Neither calculated nor measured, every value below is a machine-learned model's estimate of what the named method would find. Some random noise has been added.

Result for Ba(110) deposited over H impurities at 8.3e14 cm⁻² on β-NaFeO2-type MgSiN₂(100) (remark: this method failed its lab check), ML-predicted r²SCAN+rVV10 level, relaxed separation energy per unit area: 1.6 J/m2.
[ML-predicted r²SCAN+rVV10] The work of separation after relaxation for the Ir(111)/GeO₂(0001) (quartz type) interface after the addition of O at an areal density of 11.9 nm^-2 (remark: this method failed a lab check: a work of adhesion's change between two substrates) is about 0.3 J/m2.
Note that the ML-predicted DFT (r2SCAN) relaxed separation work for an interface holding an amount of S equivalent to 0.38 ML between TiN(001) and pseudobrookite-type Ta₃N₅(110) (remark: not checked against measurements) is 0.25 J/m2.
Here the work of separation (relaxed separated slabs minus the joined interface, per unit area, with the impurity on its preferred side) for Ag(001) in contact with rutile-type IrO₂(100) across an interface containing F at an areal density of 11.8 nm^-2 (remark: not checked against measurements) is given by ML-predicted DFT (r2SCAN) as 1.64 J/m2.
In the ML-predicted r²SCAN+rVV10 description of Sn(100) on wurtzite-type GaN(101̄0) with 10.4 P atoms per square nanometre trapped beneath the film (remark: this method failed its lab check), the work of separation (relaxed separated slabs minus the joined interface, per unit area, with the impurity on its preferred side) is 0.6 J/m2.
The ML-predicted DFT (r2SCAN) number for the work of separation (relaxed separated slabs minus the joined interface, per unit area, with the impurity on its preferred side) of rock salt-type TiN(001) covered first with 9.0 Cl atoms per square nanometre and then with Nb(110) (remark: not checked against measurements) is 0.39 J/m2.
For a system consisting of Pd(001) deposited over C at a dose of 3.4e14 cm^-2 on C-terminated tungsten carbide-type WC(0001) (remark: not checked against measurements), the ML-predicted DFT (r2SCAN) relaxed separation energy per unit area is about 3.6 J/m2.
If you need the relaxed interfacial work of separation for X2 oxyorthosilicate-type Y₂SiO₅(1̄11) coated with W(110), with 9.2 H atoms per square nanometre at the boundary (remark: this method failed a lab check: a work of adhesion's change between two substrates), ML-predicted r²SCAN+rVV10 gives 1.1 J/m2.
For Bi(0001) on MnP-type PtSi(111) with H at a coverage of 2.29 ML between them (remark: this method has passed no lab check, and failed one on pairs that react), the relaxed work of separation (impurity left on the energetically preferred surface) at the ML-predicted r²SCAN+rVV10 level of theory is 0.7 J/m2.
The relaxed work of adhesion for X1 oxyorthosilicate-type La₂SiO₅(100) coated with Sb(0001), with 1.17 ML of F at the boundary (remark: this method failed a lab check: a work of adhesion's change between two substrates), according to ML-predicted r²SCAN+rVV10, is 1.1 J/m2.
In ML-predicted r²SCAN+rVV10, the relaxed film-substrate work of separation associated with Ru(0001)/andalusite-type Al₂SiO₅(001) with C at 4.1 atoms per nm² between film and substrate (remark: this method failed a lab check: a work of adhesion's change between two substrates) is 1.2 J/m2.
